{"compound": "crystalline Zr3Ta on amorphous HfSiO4 with 4.5 O/nm² between them", "method": "ML-r²SCAN", "remark": "a learned potential made the glass; this method failed a lab check", "effective work function [eV]": 3.98}
{"compound": "a-Al18.3Ta12La4.9O64.8", "method": "ML-r²SCAN with HSE06's shift", "remark": "a learned potential made the glass; this method failed a lab check", "estimated Tauc gap [eV]": 5.08}
{"compound": "C4H12BN", "space_group": "P-1", "system": "boron-on-nitrogen antisite defect (B(N))", "method": "ML-HSE06", "remark": "further charges may be stable", "transition level above valence band (0/-1) [eV]": 5.43}
{"compound": "yttrium cobalt carbide (YCoC2)", "space_group": "P41", "system": "Co_Y + Y_Co antisite pair, charge: 0", "method": "ML-r²SCAN", "energy to exchange two nearby atoms [eV]": 6.86}
{"compound": "Na12Ca7Ag3Bi7S25", "space_group": "P-1", "method": "ML-r²SCAN", "estimated band gap [eV]": 1.68}
{"compound": "Ti3Ir in contact with GaAs(110)", "method": "ML-r²SCAN with HSE06 band edges", "remark": "this method failed a lab check", "electron barrier [eV]": 0.47}
{"compound": "Nb2Ni5 intermetallic", "space_group": "P21/c", "method": "ML-r²SCAN", "formation energy [eV/atom]": -0.23}
{"compound": "lanthanum copper platinum oxide (La2CuPtO6)", "space_group": "P21/m", "method": "ML-r²SCAN", "electron effective mass [m_e]": 2.24}
{"compound": "zirconium arsenide (Zr3As4)", "space_group": "P4/nmm", "method": "ML-HSE06", "estimated band gap [eV]": 0.00}
{"compound": "a-Zn21.2Si11.4Ta6.7O60.7", "method": "ML-r²SCAN+rVV10", "remark": "a learned potential made the glass", "Young's modulus [GPa]": 83}
{"compound": "calcium zinc tungsten oxide (Ca2ZnWO6)", "space_group": "R3", "system": "at T = 300 K", "method": "ML-r²SCAN", "isotopically pure lattice thermal conductivity [W/(m K)]": 2.75}
{"compound": "iron cobalt phosphide (FeCoP2)", "space_group": "P21/m", "method": "ML-r²SCAN", "plasma frequency [eV]": 3.01}
{"compound": "(010) Be9FeO9N surface", "space_group": "Pmm2", "method": "ML-r²SCAN", "surface energy [J/m2]": 1.43}
{"compound": "Ag2RuNb6 intermetallic", "space_group": "P-3m1", "method": "ML-r²SCAN", "plasma frequency [eV]": 3.99}
{"compound": "monoclinic V2Se9(110)/orthorhombic InVO4(011) heterojunction", "method": "ML-r²SCAN+rVV10 with HSE06 band edges", "valence offset (film less substrate) [eV]": 2.57}
{"compound": "YCo2Mg3 intermetallic", "space_group": "Im-3", "method": "ML-r²SCAN", "formation energy [eV/atom]": 0.05}
{"compound": "SrMg2Al3Ni10Ag", "space_group": "P4mm", "system": "neutral Ni vacancy, Ni-rich", "method": "ML-r²SCAN", "formation energy [eV]": 0.51}
{"compound": "interface of PbHf0.25Sn0.75O3 with AgNbO3, coherently strained to (001)-oriented BiScO3", "method": "an ML model of a dielectric-dependent hybrid+SOC", "remark": "this method failed a lab check", "electron barrier from the first layer into the second [eV]": -1.04}
{"compound": "monolayer SnO on ZrSiTe", "method": "ML-r²SCAN+rVV10", "unrelaxed work of separation [J/m²]": 0.39}
{"compound": "cesium calcium indium fluoride (Cs6CaIn2F14)", "space_group": "P21/c", "method": "ML-r²SCAN+rVV10", "bulk modulus [GPa]": 35.1}
{"compound": "magnesium metagermanate (MgGeO3)", "space_group": "Pbca", "system": "substitutional lithium on the magnesium site (Li(Mg))", "method": "ML-HSE06", "remark": "further charges may be stable", "transition level above valence band (0/-1) [eV]": 1.11}
{"compound": "amorphous arsenic-antimony-selenium (19 at.% As, 9 at.% Sb and 72 at.% Se)", "method": "ML-r²SCAN+rVV10", "remark": "a learned potential made the glass", "density [g/cm³]": 4.56}
{"compound": "MoNi4Pu3 intermetallic", "space_group": "Immm", "method": "ML-r²SCAN", "plasma frequency [eV]": 1.98}
{"compound": "strontium niobium vanadium oxide (SrNb2V2O11)", "space_group": "R-3m", "system": "(0001)-oriented surface", "method": "ML-r²SCAN", "ionization potential [eV]": 6.00}